Neural-network predictions (not first-principles results):

At the ML-HSE06 with spin–orbit coupling level, In0.25Ga0.75As/InAs0.1875P0.8125 on InP(001) (remark: this method failed a lab check) shows an E$_{v}$(In$_{0.25}$Ga$_{0.75}$As) - E$_{v}$(InAs$_{0.1875}$P$_{0.8125}$) of 0.40 eV.

At the ML-HSE06 with spin–orbit coupling level, the In$_{x}$Al$_{1-x}$As (x = 0.4375)–ZnTe heterointerface, (001) orientation, at the in-plane lattice constant of GaSb (remark: this method failed a lab check) shows an E$_{v}$(In$_{0.4375}$Al$_{0.5625}$As) - E$_{v}$(ZnTe) of -0.04 eV.

According to ML-r²SCAN, hexagonal YbCuSn (#189) has a room-temperature resistivity of 23.4 μΩ·cm.

According to ML-r²SCAN+U+rVV10 and HSE06, NH4Sb3O7 (P-1) has a high-frequency dielectric constant of 3.72.

At the ML-r²SCAN level, the (0001) surface of Mg3GaB4N2 (P63/mmc) shows a work function of 4.00 eV.

At the ML-r²SCAN level, the (20-1) surface of C2H10AlN (P21/c) shows a VBM depth below vacuum of 6.12 eV.

According to ML-r²SCAN, an amorphous SiO$_{2}$/HfO$_{2}$ gate stack with 50% Li–50% Mg oxide dipole layer (remark: a learned potential made the glass; this method failed a lab check; the HfO2 is largely crystalline) has a threshold voltage shift of -0.658 V.

At the ML-r²SCAN+rVV10 level, rhombohedral Cu$_{2}$Ba$_{3}$Ag$_{3}$Mn$_{15}$ (#160) shows an E$_{form}$ of 0.11 eV/atom.

According to ML-HSE, hexagonal TlV(PO$_{4}$)$_{2}$ (#194) has a predicted bandgap of 2.02 eV.

At the ML-r²SCAN+rVV10 level, amorphous Te69Bi31 oxide (remark: a learned potential made the glass) shows a mass per unit volume of 6.52 g cm⁻³.

At the ML-HSE06, on the structure from r²SCAN+rVV10 level, rhombohedral BiCuN$_{2}$Se$_{6}$ (#148) shows a high-frequency dielectric constant (HSE06) of 8.8.

At the ML-r²SCAN+rVV10 with HSE06 band edges level, TiO$_{2}$(101) (I4$_{1}$/amd) with a monoclinic MoTe$_{2}$(001) overlayer (remark: this method failed a lab check) shows a Schottky barrier height for electrons of 0.34 eV.